Ga2C2O7 (#14), (100) face, from the bulk band edges
functional: ML-r2SCAN
valence band maximum below the vacuum level: 8.65 eV

MgSc3MnAg2Rh2 (#38)
functional: ML-r2SCAN
estimated band gap: 0.00 eV

CrPt on amorphous HfO2
functional: ML-r2SCAN
remark: a learned potential made the glass; this method failed a lab check
Φ_m,eff: 4.36 eV

In (I4/mmm), dilute Al solute
functional: ML-r2SCAN
dissolution energy from the elemental solute: 0.55 eV

Cs3La12Sc6AsSe6 (#146)
functional: ML-r2SCAN
enthalpy of formation: -0.96 eV atom⁻¹

glassy Se0.55Sb0.39Ge0.06
functional: ML-r2SCAN+rVV10
remark: a learned potential made the glass
density (d): 5.17 g/cm^3

Zr15NpB21 (#3)
functional: ML-LDA
estimated band gap: 0.00 eV

a-SiO2/a-HfO2 interface with Tl–P oxide interlayer (cation ratio 75:25)
functional: ML-r2SCAN
remark: a learned potential made the glass; this method failed a lab check; the HfO2 is largely crystalline
threshold voltage shift: -1.099 V

Li2PdSi (R-3m)
functional: ML-r2SCAN
estimated band gap: 0.00 eV

Ac2O2(O2) (C2/m)
functional: ML-G0W0 with spin-orbit coupling
estimated band gap: 5.84 eV

Cs4CaBr6 (#167)
functional: ML-r2SCAN+rVV10
conduction-band effective mass: 0.39 m0

BaBe2(PO4)2 (P-3m1)
functional: ML-HSE06
estimated band gap: 7.49 eV

junction between In0.1875Al0.6875Ga0.125N and In0.25Al0.4375Ga0.3125N, (10−10) orientation, at the in-plane lattice constant of GaN
functional: ML-HSE06 with spin–orbit coupling
remark: this method failed a lab check
E_v(In0.1875Al0.6875Ga0.125N) - E_v(In0.25Al0.4375Ga0.3125N): -0.24 eV

CdTe(001)–NbH2 interface
functional: ML-r2SCAN with HSE06 band edges
remark: this method failed a lab check
barrier height Φ_Bn: 0.28 eV

Sn3GeTe4 (#217)
functional: ML-r2SCAN+rVV10
conduction-band effective mass: 0.201 m0

MgInGeAs3 (#8), Ge-on-In antisite (Ge_In)
functional: ML-HSE06
remark: further charges may be stable
(+1/0) defect level above the top of the valence band: 0.59 eV